Machine-learning estimates for possibly hypothetical materials (not calculations)

ML-HSE06 hybrid DFT predicts that the (1 1 -1) surface plane of As2O7Zn2 (No. 12) (from the bulk band edges) has an IP of 9.24 eV.
ML-r²SCAN+rVV10 predicts that PbGe2Se6 (C2/c) has an average electron effective mass of 0.52 m₀.
ML-r2SCAN meta-GGA gives VZn5Rh6 (Immm) an E_form of -0.48 eV/atom.
ML-r2SCAN meta-GGA predicts that the (01-12) surface plane of C4HfTaW2 (No. 164) has a workfunction of 3.97 eV.
ML-HSE06 hybrid DFT gives the (1 1 0) surface plane of H5Rb3Zn (No. 140) (from the bulk band edges) an IP of 4.45 eV.
ML-r2SCAN meta-GGA gives c-BN(001) covered by V3Ge an interfacial energy γ of 3.42 J/m^2.
ML-HSE06 + spin-orbit coupling gives InGaAs (In content 43.75%)/InAlP (In content 87.5%) on a (001) InP substrate (remark: this method failed a lab check) a valence band offset ΔEv (positive if lower in In0.875Al0.125P) of 0.49 eV.
ML-r²SCAN+rVV10 predicts that glassy HfMgOxNy (Hf:Mg = 88:12, O:N = 51:49) (remark: a learned potential made the glass) has an E-modulus of 162 GPa.
ML-r²SCAN+rVV10 gives Sn(100) in contact with GeO2(0001) (quartz structure) (remark: this method failed a lab check) a reversible work per unit area to separate the interface into two free surfaces of 0.31 J/m^2.
ML-DFT (PBEsol) gives Co4Ge7P (No. 215) an electrical resistivity at 300 K of 24.2 μΩ-cm.
ML-r2SCAN meta-GGA gives NO2RbZn2 (No. 36) (remark: without LO-TO splitting) a top zone-centre optical mode of 1357 1/cm.
ML-r²SCAN+rVV10 with HSE06 band edges predicts that Zn(0001) on Sr-ended SrHfO3(101) (orthorhombic perovskite structure) has an n-type SBH of 2.38 eV.
ML-r2SCAN meta-GGA predicts that Y7Au11Sc2 (Pmm2) has a shear modulus of elasticity of 28.5 GPa.
ML-HSE06 on a learned potential's paths gives O migration by the vacancy mechanism in Bi3O2S3 (I4/mmm) (charge: -2, path: the easiest) a migration barrier of 0.37 eV.
ML-r²SCAN+rVV10 with HSE06 band edges gives Pd at the B position (PdB) in BPS4 (No. 23) (remark: further charges may be stable) a (0/-) CTL above the VBM of 1.49 eV.
ML-r²SCAN with HSE06 band edges predicts that c-BN(110) covered by Mo2C (remark: this method failed a lab check) has an n-type SBH of 2.97 eV.
ML-r²SCAN+rVV10 predicts that Bi2CoLa2Sc2 (No. 139) has a shear modulus of elasticity of 34.9 GPa.
ML-r²SCAN+rVV10 gives glassy Ta0.29Ge0.23Se0.48 (remark: a learned potential made the glass) an E-modulus of 50.1 GPa.
ML-r²SCAN+rVV10 predicts that the (011) surface of As7PBr2Cl14 (P-1) has an IP of 6.71 eV.
ML-r²SCAN+rVV10 predicts that CaSe(100) (Fm-3m) on top of Sr2SnS4(010) (Ama2) (remark: this method failed a lab check) has a work per unit area to separate the interface into two free surfaces of 0.53 J/m^2.
ML-r²SCAN+rVV10 predicts that I4Nb4Se9 (No. 129) has an estimated band gap of 0.66 eV.
ML-r²SCAN+rVV10 gives glassy Ag0.06Ge0.06Sb0.52Se0.36 (remark: a learned potential made the glass) a density ρ of 5.78 g/cc.
ML-HSE06 hybrid DFT predicts that glassy SiYAlOxNy (Si:Y:Al = 45:44:11, O:N = 86:14) (remark: a learned potential made the glass) has an estimated band gap (tail states included) of 4.78 eV.
ML-r2SCAN meta-GGA predicts that Eu2Ge4O16Rb4U (No. 2) has a bulk modulus B0 of 55 GPa.